Approximate values: calculated results with some random noise added.

Approximate PBE0 pair binding energy for Al_{Hf}[1-] + La_{Hf}[1-] -> (Al_{Hf}-La_{Hf})[2-] (> 0 is attractive) for Al on Hf's site next to La on Hf's site in monoclinic HfO2 (P21/c): 0.74 eV.
The approximate HSE06 hybrid DFT number for the metastable (2+/3+) CTL above the VBM of a V_{O}-Hf_{In} pair in ZnGaInO4 (P2/m, ordered alloy phase) is about 2.58 eV.
Our approximate r2SCAN meta-GGA estimate of the activation energy of the diffusion coefficient for V_{Ir}-mediated Ta_{Ir} diffusion in Ir is 4.2 eV.
In the approximate HSE06 (VASP, unrelaxed, k points: 2) description of Al_Ge at the a-Ti0.50(Si,Ge)0.50/Si0.5Ge0.5 interface (layer 1, site 4, neighbors: 3 Ti + 2 Ge + 1 Si, sample 9), the electron SBH shift is about 0.3 eV.
Using approximate HSE06 hybrid DFT, we find that the (1-/1+) CTL above the VBM for a H_{i}-P_{N} pair in GaN is 2.76 eV.
For the rhombohedral CdCN2(01-12)/orthorhombic perovskite NaMgF3(010) heterointerface, we find the approximate r2SCAN+rVV10 with HSE06 band edges valence band offset E_v(CdCN2) − E_v(NaMgF3) to be about 3.82 eV.
The short answer is that the approximate HSE06 hybrid DFT E_m (3D) for Be migration by the interstitial mechanism in GaSb (F-43m, zinc-blende, charge +2) (remark: r2SCAN's barrier changed by +0.40 eV from the smaller supercell to the larger, so it may not be converged in the cell's size) is 0.2 eV.
For the interfacial work of separation of cubic SiGe(110) on bixbyite Dy2O3(110), approximate r2SCAN+rVV10 yields 1.64 J/m^2.
For the metastable (0/1+) CTL above the VBM for C on N's site next to C on N's site in wurtzite AlN (P63mc), the approximate r2SCAN meta-GGA value is 0.41 eV.
For a system consisting of Pb in place of Ge or Si at the interface of Ge on Si(110) (1.59×10¹⁴ per cm²), the approximate r2SCAN meta-GGA energy of segregation from the germanium interior to the interface is about -0.03 eV.
For a system consisting of As on Si's site next to F on C's site in 4H-SiC (P63mc), the approximate HSE06 hybrid DFT donor ionization energy (0/1+) is 0.5 eV.
At the approximate r2SCAN with HSE06 band edges level, the hole injection barrier for ZrVSi on GaN(0001) (remark: this method failed its lab check) is 3.07 eV.
Turning to the Ni impurity in Pt at T = 400 K, the approximate r2SCAN meta-GGA grain boundary segregation free energy amounts to -0.09 eV.
The table lists the approximate HSE06 hybrid DFT pair binding energy for neutral pair from neutral constituents (> 0 is attractive) for a Ti_{Mg}-Al_{Mg} pair in MgO as 0.0 eV.
Going by approximate PBE0, the (3+/4+) CTL above the VBM for a Ti_{Hf}-N_{O} pair in HfSiO4 (I41/amd) (remark: N_O–Ti_Hf(+4) may not be converged; the host may rearrange around N_O–Ti_Hf(+4)) should be about 1.29 eV.
Based on approximate r2SCAN meta-GGA, the segregation energy E_seg from the Si0.75Ge0.25 interior for Si0.75Ge0.25 on (110) Si with N substitution for either Ge or Si at the interface (1.19×10¹⁴ cm⁻²) (remark: another sort of site lies lower; the alloy is an ordered stand-in) is estimated at about 0.01 eV.
System: a H_{i}-N_{Si} pair in Si; functional: approximate HSE06 hybrid DFT; pair binding energy for neutral pair from neutral constituents (> 0 is attractive): about 3.16 eV.
